Estimates for ideal, clean interfaces

Crystal, Theory, Remark, Work of separation [J/m²]
P42/mnm SnO2(101) on R-3m KPrS2(10-14), estimated r2SCAN+rVV10, -, 0.9
bcc W (110)/LaZn (110) interface, estimated r2SCAN+rVV10, -, 3.3
Ir₃Si₄ (100)/Ba₂ZrO₄ (001) interface, estimated r2SCAN+rVV10, this method failed a lab check: work of separation, 1
ScB₁₂ (110)/HfSi₂ (010) interface, estimated r2SCAN+rVV10, -, 4